Formula, Symmetry, Case, Functional, Remark, Result
Cu (100)/single-layer GaS contact, -, -, ML-r²SCAN+rVV10 with HSE06 band edges, this method failed a lab check, electron barrier 0.59 eV
"CdHf in contact with ZrO2, interfacial oxygen 7 nm⁻²", -, -, ML-DFT-r2SCAN, a learned potential made the glass; this method failed a lab check, effective work function 3.71 eV
ordered K0.8Rb1.2Se2O7, P1, -, ML-DFT-r2SCAN, -, predicted band gap 3.74 eV
Ba2CuAsO, P21/m, -, ML-r²SCAN+rVV10, -, mean electron mass 0.65 electron masses
K2MnF5·H2O, Cmcm, "(010) surface, from the bulk band edges", ML-r²SCAN+U+rVV10, -, ionization potential 5.62 eV
BaGeO3, C2221, antimony incorporated on the germanium sublattice, ML-r²SCAN with HSE06 band edges, further charges may be stable, transition level above valence band (+1/0) 3.44 eV
Ca3Al2Ge3O12 garnet, -, -, ML-DFT-r2SCAN, -, shear modulus 91 GPa
Ta dissolved in Al at 800 K, -, -, ML-DFT-r2SCAN, -, free energy of segregation to grain boundaries -0.31 eV
GdCrTeO6, P-31c, (0001) surface, ML-DFT-r2SCAN, -, surface energy 1.44 J/m²
amorphous Hf31.6W1.3O67.1, -, -, ML-r²SCAN+rVV10, a learned potential made the glass, formation energy -3.65 eV/atom
HfTi3As4, P3m1, (11-20) surface, ML-RPBE, -, adsorption energy of O by RPBE -1.93 eV
Zn3IO5Cl3, Cmmm, -, ML-DFT-r2SCAN, -, electronic permittivity by r2SCAN 3.75